In0.6875Ga0.3125As0.4375Sb0.5625/AlSb heterostructure on a (001) InP0.5625Sb0.4375 substrate by ML-HSE06 with spin–orbit coupling (remark: this method failed a lab check) → VBM of In0.6875Ga0.3125As0.4375Sb0.5625 relative to AlSb 0.3 eV
cubic ZrRhPtZn intermetallic (No. 216) by ML-r2SCAN meta-GGA → elastic shear modulus 23 GPa
In0.3125Al0.6875N/Al0.25Ga0.75N heterostructure on a (0001) AlN substrate by ML-HSE06 with spin–orbit coupling (remark: this method failed a lab check) → CBM of Al0.25Ga0.75N relative to In0.3125Al0.6875N 0.6 eV
amorphous Ge52In48 oxynitride with 12% N by an ML model of a learned potential → mass density ρm 4.5 g/cc
KPO2F2 (Pnma), (011) surface by ML-r2SCAN meta-GGA → ionization potential 6.9 eV
non-crystalline Sn0.72Si0.18Zr0.1O2 by ML-r2SCAN+rVV10 (remark: a learned potential made the glass) → material density 5.7 g/cc
β-In0.25Ga1.75O3/β-Al1.25In0.25Ga0.5O3 heterostructure on a (010) β-Al0.5Ga1.5O3 substrate by an ML model of a dielectric-dependent hybrid with spin–orbit coupling (remark: this method failed a lab check) → VBM of β-In0.25Ga1.75O3 relative to β-Al1.25In0.25Ga0.5O3 0.1 eV
cubic ScS (100) on an orthorhombic CaBr2 (010) substrate by ML-r2SCAN+rVV10 with HSE06 band edges (remark: this method failed a lab check) → ΦBn 1.4 eV
ScIn3O3 (P-3m1), (0001) surface by ML-r2SCAN meta-GGA → surface energy per unit area 0.2 J m⁻²
SbO(TaO4) (Pnc2), neutral O vacancy, O-rich by ML-HSE06 hybrid DFT → E_f 2.8 eV
trigonal vanadium oxide V8O (No. 164) by ML-r2SCAN, quasi-harmonic to first order → r²SCAN orientation-averaged coefficient of linear thermal expansion at 300 K 7 ppm/K
tetragonal sodium copper vanadium sulfide NaCu5V2S8 (No. 111), neutral Cu monovacancy (v(Cu)), Cu-rich by ML-r2SCAN meta-GGA → E_f 1.2 eV
triclinic zinc beryllium ruthenium sulfide Zn7Be8RuS16 (No. 1) by ML-HSE06 hybrid DFT → predicted band gap 1.8 eV
orthorhombic Er8Os5Cu3 intermetallic (No. 25) by ML-r2SCAN meta-GGA → intraband plasma frequency 3.0 eV
Ba5SnTe6 (C2/m), Dy on Sn's site by ML-HSE06 hybrid DFT (remark: further charges may be stable; 4f levels left out) → (0/+) donor level above the valence band 2.3 eV
orthorhombic scandium silver carbide Sc3AgC (No. 74), (110) surface plane by ML-r2SCAN meta-GGA → work function Φ 3.2 eV